Surrogate-model predictions

| Crystal | Theory | Work of interfacial separation [J/m^2] |
|---|---|---|
| In2Ge2O7(010) (C2/m)/CaZnF4(101) (I41/a) | ML-r2SCAN+rVV10 | 1.37 |